Formula	Space group	Theory	Remark	Result
TbMg (110)/Sb₂S₃ (100)	-	ML-r²SCAN+rVV10 with HSE06 band edges	this method failed a lab check; 4f levels left out	electron Schottky barrier 0.52 eV
Ga1 Ni2 O6 Sn1	R3, #146	ML-DFT-HSE06	-	estimated bandgap energy 0.29 eV
β-Al0.75Ga1.25O3/β-Al0.75In0.5Ga0.75O3 on β-In0.25Ga1.75O3(010)	-	an ML model of a dielectric-dependent hybrid+SOC	this method failed a lab check	valence band offset ΔEv (positive if lower in β-Al₀.₇₅In₀.₅Ga₀.₇₅O₃) 0.03 eV
Ac(OH)Br2	P21/m	ML-DFT-r2SCAN	-	total (electronic + ionic) dielectric constant 10.1
LuRh2Ge2	I4/mmm	ML-DFT-r2SCAN	-	unscreened plasma frequency 4.17 eV
Au1 Fe1 Ge1 Ir1	P2₁/m, #11	ML-DFT-r2SCAN	-	incompressibility 166 GPa
amorphous Al0.6Si0.4O1.7 on monolayer MoTe2	-	ML-r²SCAN with hybrid band edges	a learned potential made the glass; this method failed a lab check	conduction band offset ΔEc (positive if lower in MoTe₂) 1.76 eV
alpha-KLuW₂O₈	-	ML-DFT-r2SCAN	-	r2SCAN-calculated ε_inf 4.10